All results below come from a machine-learned surrogate that estimates what the named method would give; none is a calculation or measurement. Some random noise has been added.

The ML-predicted r2SCAN number for the relaxed work of adhesion of Zn(0001) deposited over 5.7e14 Cr atoms per square centimetre on MoSi2(110) (molybdenum disilicide structure) (remark: not checked against measurements) is 2.79 J/m2.
What does ML-predicted r2SCAN+rVV10 give for the relaxed work of adhesion of a layer of NiAl(110) on a substrate of W5Si3-type Mo5Si3(101) with Cl at a dose of 6.7e14 cm^-2 sandwiched between them (remark: this method has passed no lab check, and failed one on pairs that react)? 0.4 J/m2.
Result for the W(110)/RhSi(001) (FeSi structure) boundary decorated with 5.7 Al atoms per square nanometre (remark: not checked against measurements), ML-predicted r2SCAN level, relaxed work of adhesion: about 3.07 J/m².
Result for an overlayer of Ag(111) on Mo-ended Mo3Si(001) (A15 structure) with 1/3 ML of S at the buried interface (remark: this method has passed no lab check, and failed one on pairs that react), ML-predicted r2SCAN+rVV10 level, relaxed separation work: 1.0 J/m².
Estimated relaxed separation work for ZrC(001) (rock salt structure) covered first with P at 0.35 monolayer coverage and then with Al3Sc(111) (remark: this method has passed no lab check, and failed one on pairs that react) (ML-predicted r2SCAN+rVV10): about 1.4 J/m².
In ML-predicted r2SCAN+rVV10, the relaxed work of separation (cost per unit area of detaching the film, with the impurity on the more favourable face) associated with Pd(001)/PbF2(111) (fluorite structure) with 1.1e15 atoms/cm² of F between film and substrate (remark: this method failed a lab check: a work of adhesion's change between two substrates) is 0.9 J/m².
Using ML-predicted r2SCAN+rVV10, we find that the separation energy per unit area (after relaxation, impurity kept on the side that minimizes the energy) for Cu3Au(111) deposited over F at a coverage of 0.19 ML on Ni2Si(101) (Co2Si structure) (remark: this method has passed no lab check, and failed one on pairs that react) is about 1.9 J/m².
In ML-predicted r2SCAN, the relaxed separation work (lower of the values for leaving the impurity on the film or on the substrate) associated with the Au(111)/rutile-type SnO2(101) boundary decorated with B impurities at 1.2e15 cm⁻² (remark: not checked against measurements) is 0.83 J/m².
Within the ML-predicted r2SCAN approximation, the relaxed work of separation (impurity left on the energetically preferred surface) for the Os(0001)/Co2Si-type Ni2Si(210) interface with O at 10.5 atoms per nm² (remark: not checked against measurements) takes the value 0.9 J/m².
